# Neural-network predictions (not calculations)

[ML-r2SCAN] Ga2O6Ti7 in C2/m: vibrational free energy (298 K) = 35 meV/atom